Estimates from a network trained on simulations for known or invented materials (not simulated directly).

We ran ML-r²SCAN on Ca2ScTi2Ag6 (P-3m1) and found that its heat of formation is -0.10 eV/atom.
When Ag8 Rh7 Sb1 Se16 (Cm, #8) is calculated with ML-r2SCANh, the heat of formation is -0.38 eV/atom.